Rough figures, taken from calculations and perturbed at random

monoclinic zirconia (P2₁/c), F–Ga defect pair (Fᵢ–Ga_Zr) by approximate HSE06 (remark: Ga_Zr–F_i(+1) can rearrange into a lower defect; a lower state of Ga_Zr–F_i(+1) may be missing) -> E(1+/0) - E_VBM 0.68 eV
cubic diamond (carbon), Ge–B defect pair (Ge_C–B_C) by approximate HSE06 -> pairing energy (isolated defects minus complex) for B_C (q = -1) + Ge_C (q = 0) ⇌ (B_C–Ge_C) (q = -1) -1.25 eV
ordered Hf₀.₅Zr₀.₅O₂ (Pc), C–C defect pair (C_O–C_O), ordered arrangement of the alloy atoms by approximate HSE06 (remark: the host may rearrange around C_O–C_O(+8); C_O–C_O(+8) may not be converged; the host may rearrange around C_O(+6); C_O(+6) may not be converged; a level of C_O–C_O may be missing) -> pairing energy (isolated defects minus complex) for Fermi level at the host's own trapped hole's level -9.19 eV
wurtzite gallium nitride (P6₃mc), Sc–As defect pair (Sc_Ga–As_N) by approximate HSE06 -> pairing energy (isolated defects minus complex) for As_N (q = 0) + Sc_Ga (q = 0) ⇌ (As_N–Sc_Ga) (q = 0) -0.23 eV
4H-silicon carbide (P6₃mc), Cl–Al defect pair (Cl_C–Al_Si) by approximate HSE06 -> pairing energy (isolated defects minus complex) for Fermi energy at the valence band edge 1.9 eV
zinc-blende GaP (F-43m), vacancy of Ga next to a vacancy of P by approximate HSE06 -> E(2+/1+) - E_VBM 0.22 eV
beta-Si3N4 (P63/m), Hf on Si's site next to Mg on Si's site by approximate HSE06 -> pairing energy (isolated defects minus complex) for Fermi energy at mid-gap 0.15 eV
YOF (yttrium oxyfluoride) (R-3m), vacancy-mediated Fe diffusion on the Y sublattice, rhombohedral, triply negative, unpaired electrons: 5 by approximate r2SCAN -> E_m in the (0 0 1) plane 3.23 eV
monoclinic hafnium oxide (P2₁/c), Si–N defect pair (Si_Hf–N_O) by approximate HSE06 (remark: N_O–Si_Hf(+4) has rearranged away from the named sites) -> E(4+/3+) - E_VBM 1.19 eV
CuAu-type In₀.₅Ga₀.₅As, vacancy–Te defect pair (V_As–Te_As), ordered arrangement of the alloy atoms by approximate HSE06 -> pairing energy (isolated defects minus complex) for Te_As (q = +1) + V_As (q = +1) + 2 e⁻ ⇌ (Te_As–V_As) (q = 0) -0.02 eV
molybdenite (molybdenum disulfide) (P6₃/mmc), sulfur divacancy (V_S–V_S) by approximate HSE06 (remark: v_S–v_S(-3) has its parts in two layers) -> pairing energy (isolated defects minus complex) for V_S (q = -2) + V_S (q = -1) ⇌ (V_S–V_S) (q = -3) 0.02 eV
Au (Fm-3m), Ge migration by the vacancy mechanism, fcc, on Au's site, paired with a vacancy of Au by approximate r2SCAN -> ΔE_m for 3D migration 0.19 eV
diamond-cubic Ge (Fd-3m), As on Ge's site next to a vacancy of Ge by approximate HSE06 -> pairing energy (isolated defects minus complex) for neutral pair from neutral constituents 1.53 eV
zinc-blende boron nitride, H–Si defect pair (Hᵢ–Si_B) by approximate HSE06 -> pairing energy (isolated defects minus complex) for Si_B (q = +1) + Hᵢ (q = -1) ⇌ (Si_B–Hᵢ) (q = 0) 2.99 eV
wurtzite aluminum nitride (P6₃mc), vacancy–Y defect pair (V_Al–Y_Al) by approximate HSE06 (remark: Y_Al–v_Al(+1) can rearrange into a lower defect; Y_Al–v_Al can rearrange into a lower defect; the host may rearrange around Y_Al–v_Al(+1)) -> E(1+/0) - E_VBM 1.04 eV
alpha-Al2O3 (R-3c), Hf on Al's site next to Y on Al's site by approximate HSE06 -> E_CBM - E(0/1−) 0.52 eV
α-quartz GeO2 (P3121), Si on Ge's site next to interstitial H by approximate HSE06 -> pairing energy (isolated defects minus complex) for Fermi energy at mid-gap -0.08 eV
zircon (ZrSiO₄), P–Al defect pair (P_Si–Al_Si) by approximate HSE06 (remark: some electrons of P_Si(-3) may be the host's own) -> pairing energy (isolated defects minus complex) for Fermi level at the host's own trapped electron's level -0.47 eV
α-quartz silica, Sn–B defect pair (Sn_Si–B_Si) by approximate HSE06 -> E(0/1−) - E_VBM 1.57 eV
β-gallium oxide (C2/m), Zn–Zn defect pair (Zn_Ga–Zn_Ga) by approximate HSE06 -> pairing energy (isolated defects minus complex) for Fermi energy at the conduction band edge -0.25 eV
HfSiO₄ (hafnium silicate) (I4₁/amd), Ti–N defect pair (Ti_Hf–N_O) by approximate HSE06 -> pairing energy (isolated defects minus complex) for N_O (q = -1) + Ti_Hf (q = 0) ⇌ (N_O–Ti_Hf) (q = -1) 0.99 eV
wurtzite beryllium oxide, vacancy–B defect pair (V_Be–B_Be) by approximate HSE06 -> pairing energy (isolated defects minus complex) for B_Be (q = +1) + V_Be (q = -2) ⇌ (B_Be–V_Be) (q = -1) 1.91 eV
zinc-blende GaAs (F-43m), Be on Ga's site next to interstitial Li by approximate HSE06 -> pairing energy (isolated defects minus complex) for Fermi energy at the conduction band edge 0.61 eV
YF₃ (yttrium fluoride) (Pnma), Au hopping between interstitial positions, orthorhombic, triply positive by approximate r2SCAN -> ΔE_m for 3D migration 1.22 eV
BAs (boron arsenide) (F-43m), Mg hopping between interstitial positions, zinc-blende, doubly positive by approximate r2SCAN -> ΔE_m for 3D migration 1.91 eV
InGaZnO₄ (IGZO) (P2/m), O–Si defect pair (Oᵢ–Si_Ga), ordered arrangement of the alloy atoms by approximate HSE06 -> pairing energy (isolated defects minus complex) for Fermi energy at the valence band edge -0.2 eV
zinc-blende cadmium telluride, Na–Ag defect pair (Na_Cd–Ag_Cd) by approximate HSE06 -> pairing energy (isolated defects minus complex) for neutral pair from neutral constituents 1.03 eV
cubic yttrium oxide, Ca–Al defect pair (Ca_Y–Al_Y) by approximate HSE06 (remark: the host may rearrange around Al_Y–Ca_Y(+1)) -> E(1+/0) - E_VBM 0.99 eV
zinc-blende aluminum arsenide (F-43m), H–Te defect pair (Hᵢ–Te_As) by approximate HSE06 (remark: Te_As–H_i(+2) is lower with its parts further apart) -> pairing energy (isolated defects minus complex) for Fermi energy at the valence band edge -0.53 eV
cubic Sc2O3 (Ia-3), F on O's site next to F on O's site by approximate HSE06 -> pairing energy (isolated defects minus complex) for neutral pair from neutral constituents 0.38 eV
diamond cubic silicon (Fd-3m), F–C defect pair (Fᵢ–C_Si) by approximate HSE06 -> pairing energy (isolated defects minus complex) for C_Si (q = 0) + Fᵢ (q = -1) ⇌ (C_Si–Fᵢ) (q = -1) 0.63 eV
MgO (magnesium oxide) (Fm-3m), H–N defect pair (Hᵢ–N_O) by approximate HSE06 -> E(1+/0) - E_VBM 1.03 eV